Estimates, from a fitted model

# ML-estimated band-gap energy [eV]
MgSiAsP 1.99
YBi1.9Eu0.1IO4 1.91
V1.95P0.05O3 0.48
LuCsTe2 2.48
NiGeMn2O6 1.98
TiCa2S4 1.85
Mo0.91W0.09Se1.72O0.28 1.49
Ga2Sr6GeS11 3.11
Cu2.03Rb0.0416Zn0.9984Ge0.66Si0.31Se4 1.58
In0.05Ga0.95N 3.06
Cd2MgTe3 2.16
K3YbSi1.92Re0.08O7 3.80
Ir0.5Ti0.5O2 0.95
CdTa2O6 3.92
K1.9Na0.1BaSe2 3.13
Zn0.83Ca0.17O 3.52
Fe3NaBaP4 0.14
AgInGe2S6 2.30
Co3Sb2F4S4 1.75
Cs1.96K0.04NaBiBr6 2.62
Ge0.64SeSn0.36 0.96
CdZn2P2 1.07
SnMgEuS4 2.04
Pb0.4Ca0.21Zn0.09Sr0.3CrO4 2.13